Machine-learning estimates, not calculations

When a CaWO₄(001)/NiSi₃P₄(100) junction is calculated with estimated r²SCAN+rVV10, the interfacial work of separation is 0.4 J m-2.

We ran estimated r²SCAN+rVV10 on an YScO₃(100)/Si₃Ge(112) [diamond structure (110)] junction and found that its interfacial work of separation is 1.9 J m-2.

When an Al(001)/rhombohedral oxyfluoride-type YOF(0001) stack is calculated with estimated r²SCAN+rVV10 (remark: this method failed a lab check: a work of adhesion's change between two substrates), the interfacial work of separation is 0.3 J m-2.

We ran estimated r²SCAN+rVV10 on a Ru(101̄0)/Ag₂ZnSiS₄(010) junction (remark: this method failed a lab check: work of separation) and found that its interfacial work of separation is 2 J m-2.

We ran estimated r²SCAN+rVV10 on a Ru(0001)/rhombohedral trifluoride-type AlF₃(011̄2) stack (remark: this method failed a lab check: a work of adhesion's change between two substrates) and found that its interfacial work of separation is 0.4 J m-2.

When a NbO(100)/Zr₅Ge₃(101̄0) junction is calculated with estimated r²SCAN+rVV10, the interfacial work of separation is 3.4 J m-2.

We ran estimated r²SCAN+rVV10 on Pm-3m ThRh3(110) on F-43m CdS(100) (remark: this method failed a lab check: work of separation) and found that its interfacial work of separation is 2.2 J m-2.

We ran estimated r²SCAN+rVV10 on an Au(001)/C49-type HfSi₂(111) stack (remark: this method has passed no lab check, and failed one on pairs that react) and found that its interfacial work of separation is 2.4 J m-2.